# ML estimates for materials that may not exist

[ML-r2SCAN] ZrZn/Ge(110) Schottky junction: interface energy = -0.2 J/m²
[ML-r2SCAN] ScRu/InGaP2(110) Schottky junction: interface energy = -0.9 J/m²
[ML-r2SCAN] Ru2Si on GaN(10-10): interface energy = 1.9 J/m²
[ML-r2SCAN] YGa2/GaAs(001) Schottky junction: interface energy = 0.2 J/m²
[ML-r2SCAN] YAg/BeTe(001) Schottky junction: interface energy = -0.8 J/m²
[ML-r2SCAN] Pt on H-terminated diamond(001): interface energy = 1.9 J/m²
[ML-r2SCAN] Re on AlGaAs2(001): interface energy = 1.6 J/m²
[ML-r2SCAN] BeCu/6H-SiC(000-1) Schottky junction: interface energy = 2.0 J/m²
[ML-r2SCAN] ZrSi/BAs(110) Schottky junction: interface energy = 0.8 J/m²
[ML-r2SCAN] VNi2/SiGe(110) Schottky junction: interface energy = 0.2 J/m²
[ML-r2SCAN] ZrOs2/InGaP2(001) Schottky junction: interface energy = 0.1 J/m²
[ML-r2SCAN] SrVO3/CdS(10-10) Schottky junction: interface energy = 0.1 J/m²
[ML-r2SCAN] ZrRh3/Cd2SeTe(110) Schottky junction: interface energy = 0.7 J/m²
[ML-r2SCAN] V2C/ZnS(001) Schottky junction: interface energy = 1.2 J/m²
[ML-r2SCAN] ErPt2/ZnO(0001) Schottky junction: interface energy = -2.3 J/m²
[ML-r2SCAN] V2Ga5 on CdS(0001): interface energy = 0.7 J/m²
[ML-r2SCAN] Fe3Si/SiGe(001) Schottky junction: interface energy = 2.2 J/m²
[ML-r2SCAN] Hf2Ni/AlAs(110) Schottky junction: interface energy = 0.4 J/m²
[ML-r2SCAN] Y3Si5 on c-BN(001): interface energy = 3.0 J/m²
[ML-r2SCAN] HfSn on c-BN(110): interface energy = 2.5 J/m²
[ML-r2SCAN] Sc5Si3/AlN(000-1) Schottky junction: interface energy = 1.6 J/m²
[ML-r2SCAN] PdSi/6H-SiC(0001) Schottky junction: interface energy = 1.6 J/m²
[ML-r2SCAN] Zr5Si3/SiGe(001) Schottky junction: interface energy = 0.8 J/m²
[ML-r2SCAN] YPb3/β-Ga2O3(100) Schottky junction: interface energy = -2.5 J/m²
[ML-r2SCAN] V3Pd/ZnO(10-10) Schottky junction: interface energy = 0.7 J/m²
[ML-r2SCAN] Pt3Si on CdSe(000-1): interface energy = 0.9 J/m²
[ML-r2SCAN] PdTe2 on AlSb(001): interface energy = 0.3 J/m²
[ML-r2SCAN] NiSi2/CdS(000-1) Schottky junction: interface energy = 0.8 J/m²
[ML-r2SCAN] NiSi2/diamond(111) Schottky junction: interface energy = 2.9 J/m²
[ML-r2SCAN] Mo3Si/In2AsP(110) Schottky junction: interface energy = 1.5 J/m²
[ML-r2SCAN] Ni2Ga3/ZnO(0001) Schottky junction: interface energy = 1.3 J/m²
[ML-r2SCAN] ScCu2Ga on Ga2AsSb(001): interface energy = 0.2 J/m²